Output of a DFT surrogate (not first-principles results)

ZnS/AlSb on GaSb(001) was studied in ML-HSE06+SOC (remark: this method failed a lab check), where its electron barrier from ZnS into AlSb equals 0.94 eV.